Crystal; Method; Remark; Interface separation energy [J/m^2]
tetragonal TlInTe₂(110) grown on trigonal BaMg₂As₂(101̄1); ML-r²SCAN+rVV10; this method failed a lab check; 0.42
rhombohedral Cs₂O(101̄4) grown on rhombohedral Ba₂PCl(101̄4); ML-r²SCAN+rVV10; this method failed a lab check; 0.60
orthorhombic Ru₂Si(010) grown on tetragonal MgF₂(101); ML-r²SCAN+rVV10; this method failed a lab check; 0.62
orthorhombic ScGe₂(010) grown on delafossite PtCoO₂(0001); ML-r²SCAN+rVV10; this method failed a lab check; 5.88
bcc Nb(100) grown on orthorhombic Sb₂S₃(100); ML-r²SCAN+rVV10; this method failed a lab check; 3.54
rhombohedral CdCl₂(0001) grown on M'-GdTaO₄(010); ML-r²SCAN+rVV10; this method failed a lab check; 0.27
cubic YPd₃(100) grown on tetragonal BaNb₇O₉(001), coincidence cell 2; ML-r²SCAN+rVV10; this method failed a lab check; 1.91
rock-salt LiH(100) grown on hexagonal CuAlO₂(101̄0); ML-r²SCAN+rVV10; this method failed a lab check; 0.67
zinc-blende ZnTe(110) grown on rhombohedral Bi₂Te₃(0001); ML-r²SCAN+rVV10; this method failed a lab check; 0.21
rock-salt LiF(100) grown on rhombohedral NaYS₂(101̄4); ML-r²SCAN+rVV10; this method failed a lab check; 0.46
cubic Xe(110) grown on trigonal AlPO₄(101̄0); ML-r²SCAN+rVV10; this method failed a lab check; 0.13
tetragonal ZrAl₃(101) grown on antifluorite Rh₂P(110); ML-r²SCAN+rVV10; this method failed a lab check; 3.68
orthorhombic TiSi(110) grown on cubic Ba₃SnO(100); ML-r²SCAN+rVV10; this method failed a lab check; 1.58
hexagonal WN(0001) grown on perovskite KMgH₃(110); ML-r²SCAN+rVV10; this method failed a lab check; 2.71
rhombohedral Ti₅Al₂C₃(0001) grown on cubic SrO(100), coincidence cell 2; ML-r²SCAN+rVV10; this method failed a lab check; 1.14
Fm-3m PbS(100) on 4H SiC(10-10); ML-r²SCAN+rVV10; this method failed a lab check; 1.68
Pbcn FeAl3Si2(001) on Immm Ti3B4(001); ML-r²SCAN+rVV10; this method failed a lab check; 3.49
F-43m YPtSb(100) on P63cm YInO3(11-20); ML-r²SCAN+rVV10; this method failed a lab check; 1.47
tetragonal Ba₂OTe(001) grown on orthorhombic Pd₃S(001); ML-r²SCAN+rVV10; this method failed a lab check; 1.33
Fm-3m CoSi2(110) on P4mm BaTiO3(100); ML-r²SCAN+rVV10; this method failed a lab check; 1.46
orthorhombic SrGd₂O₄(100) grown on tetragonal PbTiO₃(100); ML-r²SCAN+rVV10; this method failed a lab check; 1.64
bcc Mo(110) grown on chalcopyrite CaGeN₂(110); ML-r²SCAN+rVV10; this method failed a lab check; 2.66
P63/m Nb3Se4(10-10) on Pnma Pt3Ge2(001); ML-r²SCAN+rVV10; this method failed a lab check; 1.51
P6/mmm LaCu2(10-11) on P-4m2 AlInAs2(100) [zincblende (110)]; ML-r²SCAN+rVV10; this method failed a lab check; 1.81
Fd-3m C(100) on P63mc CdSe(10-10); ML-r²SCAN+rVV10; this method failed a lab check; 1.12
rhombohedral Bi₂GeTe₄(0001) grown on hexagonal AlN(101̄0), coincidence cell 4; ML-r²SCAN+rVV10; this method failed a lab check; 0.51
cubic CsF(100) grown on hexagonal MoC(101̄0), coincidence cell 2; ML-r²SCAN+rVV10; this method failed a lab check; 0.32
Im-3m V(110) on Amm2 BaTiO3(100); ML-r²SCAN+rVV10; this method failed a lab check; 3.11
rhombohedral NaYS₂(101̄4) grown on tetragonal InGaAs₂(001) [zincblende (100)], coincidence cell 2; ML-r²SCAN+rVV10; this method failed a lab check; 0.80
body-centered tetragonal In(101) grown on rhombohedral Ba₂BiSbO₆(101̄4); ML-r²SCAN+rVV10; this method failed a lab check; 0.76
Fm-3m KCl(110) on Cmmm BiTi8O7(010); ML-r²SCAN+rVV10; this method failed a lab check; 0.53
tetragonal TeO₂(110) grown on defect chalcopyrite ZnAl₂Te₄(100); ML-r²SCAN+rVV10; this method failed a lab check; 0.24